Estimates for ideal, clean interfaces

Q: What does ML-estimated r²SCAN+rVV10 give for a ZnTe(111)B/CuPN2(100) stack?
A: The separation work is 1.37 J m⁻².

Task: estimate the ML-estimated r²SCAN+rVV10 result for the K(110)–B-terminated VB2(0001) interface (remark: this method has passed no lab check, and failed one on pairs that react).
Answer: ideal work of separation (W_sep) 1.62 J m⁻²

Task: estimate the ML-estimated r²SCAN+rVV10 result for P4/mmm CoPt(101) on P63/mmc ScTe(10-10).
Answer: separation work 1.64 J m⁻²

Task: estimate the ML-estimated r²SCAN+rVV10 result for a SrPd2(100)/t-ZrO2(001) stack (remark: this method failed a lab check: work of separation).
Answer: separation work 1.26 J m⁻²

Task: estimate the ML-estimated r²SCAN+rVV10 result for V(110) on BN(0001) (layered boron nitride structure) (remark: this method failed its lab check).
Answer: ideal work of separation (W_sep) 1.14 J m⁻²

Q: What does ML-estimated r²SCAN+rVV10 give for a FeRh(100)/KCl(110) stack (remark: this method failed a lab check: work of separation)?
A: The separation work is 0.88 J m⁻².

Q: What does ML-estimated r²SCAN+rVV10 give for a Ba2PCl(10-14)/SnSe2(0001) stack?
A: The separation work is 0.65 J m⁻².

Q: What does ML-estimated r²SCAN+rVV10 give for a K2PtCl6(111)/rhombohedral InSe(0001) stack?
A: The separation work is 0.24 J m⁻².

Task: estimate the ML-estimated r²SCAN+rVV10 result for a Ni3P(110)/K2O(110) stack (remark: this method failed a lab check: work of separation).
Answer: separation work 1.03 J m⁻²

Task: estimate the ML-estimated r²SCAN+rVV10 result for P63/mmc Co(10-10) on Pm-3m Ca3BiN(100) (remark: this method failed a lab check: work of separation).
Answer: separation work 1.81 J m⁻²

Q: What does ML-estimated r²SCAN+rVV10 give for Cmcm ZrSi(111) on P63/mmc Hf2S(10-12)?
A: The separation work is 2.97 J m⁻².

Q: What does ML-estimated r²SCAN+rVV10 give for a CoPt(001)/CdSiAs2(110) stack (remark: this method failed a lab check: work of separation)?
A: The separation work is 3.06 J m⁻².

Task: estimate the ML-estimated r²SCAN+rVV10 result for an AlGaN2(010) [wurtzite (10-10)]/Cu2MgSiS4(110) stack.
Answer: separation work 0.86 J m⁻²

Q: What does ML-estimated r²SCAN+rVV10 give for a Nb(111)/V5Si3(101) stack?
A: The separation work is 4.43 J m⁻².

Q: What does ML-estimated r²SCAN+rVV10 give for a TiSi2(010) (Fddd)/Y2SiO5(11-1) stack (remark: this method failed a lab check: work of separation)?
A: The separation work is 1.21 J m⁻².

Task: estimate the ML-estimated r²SCAN+rVV10 result for a Mo3Al2C(100)/TmAu(100) stack.
Answer: separation work 3.57 J m⁻²